tetragonal AlInP₂(100) [zincblende (110)]/rhombohedral RbNdSe₂(101̄1) stack; ML-r2SCAN+rVV10 with HSE06 band edges (remark: 4f levels left out); valence offset (film less substrate): 0.40 eV
antifluorite Na₂Te(111)/trigonal HfSe₂(0001) stack; ML-r2SCAN+rVV10 with HSE06 band edges; valence offset (film less substrate): 0.57 eV
tetragonal AlInP₂(100) [zincblende (110)]/cubic CdSe(110) stack; ML-r2SCAN+rVV10 with HSE06 band edges; valence offset (film less substrate): 0.43 eV
rock-salt NaH(100)/β-TeO₃(011̄2) stack; ML-r2SCAN+rVV10 with HSE06 band edges; valence offset (film less substrate): 2.48 eV
orthorhombic InPO₄(011)/α-Zn₂SiO₄(213̄1) stack; ML-r2SCAN+rVV10 with HSE06 band edges; valence offset (film less substrate): -0.29 eV
Fm-3m SrS(100) on Fmmm Rb2P3(011); ML-r2SCAN+rVV10 with HSE06 band edges; valence offset (film less substrate): -1.72 eV
trigonal CaCd₂P₂(0001)/tetragonal CdSnAs₂(110) stack; ML-r2SCAN+rVV10 with HSE06 band edges; valence offset (film less substrate): -0.01 eV
HfO₂(010) (Pbca)/cubic Li₂S(111) stack; ML-r2SCAN+rVV10 with HSE06 band edges; valence offset (film less substrate): -1.85 eV
monoclinic Nb₂O₅(100)/cubic Y₂Ti₂O₇(110) stack; ML-r2SCAN+rVV10 with HSE06 band edges; valence offset (film less substrate): 0.09 eV
tetragonal CuGaS₂(101)/monoclinic Cu₂SiS₃(010) stack; ML-r2SCAN+rVV10 with HSE06 band edges; valence offset (film less substrate): -0.16 eV
Pnma SrCO3(100) on Fm-3m PbS(110); ML-r2SCAN+rVV10 with HSE06 band edges; valence offset (film less substrate): -2.83 eV
tetragonal KN₃(001)/orthorhombic Sr₂SnS₄(100) stack; ML-r2SCAN+rVV10 with HSE06 band edges; valence offset (film less substrate): -0.53 eV
Fm-3m K2Se(110) on I-42d CuAlTe2(110), fit 2; ML-r2SCAN+rVV10 with HSE06 band edges; valence offset (film less substrate): -1.48 eV
P4/nmm SnO(001) on P4mm BaTiO3(210), fit 3; ML-r2SCAN+rVV10 with HSE06 band edges; valence offset (film less substrate): 2.66 eV
P-43n Ag3PO4(110) on P63/mmc WSe2(0001); ML-r2SCAN+rVV10 with HSE06 band edges; valence offset (film less substrate): -0.40 eV
rhombohedral NaInSe₂(101̄4)/hexagonal CuI(101̄0) stack; ML-r2SCAN+rVV10 with HSE06 band edges; valence offset (film less substrate): -0.99 eV
pyrochlore Gd₂Ti₂O₇(100)/hexagonal WSe₂(0001) stack; ML-r2SCAN+rVV10 with HSE06 band edges (remark: 4f levels left out); valence offset (film less substrate): -1.85 eV
PbFCl-type BaHBr(001)/rock-salt MgO(100) stack; ML-r2SCAN+rVV10 with HSE06 band edges; valence offset (film less substrate): -0.34 eV
Pnma CaTiO3(100) on I41/amd TiO2(101); ML-r2SCAN+rVV10 with HSE06 band edges; valence offset (film less substrate): -0.05 eV
cubic antiperovskite Ca₃PN(100)/rhombohedral NaInS₂(101̄4) stack, lattice match 2; ML-r2SCAN+rVV10 with HSE06 band edges; valence offset (film less substrate): 2.26 eV
rhombohedral NdAlO₃(112̄0)/orthorhombic Sr₂SnS₄(100) stack; ML-r2SCAN+rVV10 with HSE06 band edges (remark: 4f levels left out); valence offset (film less substrate): -1.19 eV
tetragonal CdSnP₂(101)/trigonal MgBr₂(0001) stack; ML-r2SCAN+rVV10 with HSE06 band edges; valence offset (film less substrate): 2.97 eV
P63/m Si3N4(10-10) on Pnma SrCaSn(100); ML-r2SCAN+rVV10 with HSE06 band edges; valence offset (film less substrate): -2.64 eV
R-3c AlF3(11-20) on Pm-3m ScF3(110), fit 2; ML-r2SCAN+rVV10 with HSE06 band edges; valence offset (film less substrate): -0.45 eV
orthorhombic BaSiO₃(001)/cubic BaSnO₃(110) stack; ML-r2SCAN+rVV10 with HSE06 band edges; valence offset (film less substrate): -0.02 eV
cubic RbH(100)/trigonal SiO₂(011̄1) stack; ML-r2SCAN+rVV10 with HSE06 band edges; valence offset (film less substrate): 4.27 eV
cubic CaS(100)/rock-salt LiH(100) stack, lattice match 2; ML-r2SCAN+rVV10 with HSE06 band edges; valence offset (film less substrate): -0.22 eV
cubic PtP₂(100)/cubic Ge(110) stack, lattice match 3; ML-r2SCAN+rVV10 with HSE06 band edges; valence offset (film less substrate): -0.82 eV
F-43m InP(110) on Fm-3m ZrO2(111); ML-r2SCAN+rVV10 with HSE06 band edges; valence offset (film less substrate): 2.56 eV
cubic GeTe(100)/rhombohedral RbHoO₂(101̄4) stack, lattice match 3; ML-r2SCAN+rVV10 with HSE06 band edges (remark: 4f levels left out); valence offset (film less substrate): 2.59 eV
Fm-3m Cs2SnCl6(111) on P-6m2 GaSe(0001); ML-r2SCAN+rVV10 with HSE06 band edges; valence offset (film less substrate): -2.51 eV
Pbam PbZrO3(100) on C2/m Ga2O3(100); ML-r2SCAN+rVV10 with HSE06 band edges; valence offset (film less substrate): 2.15 eV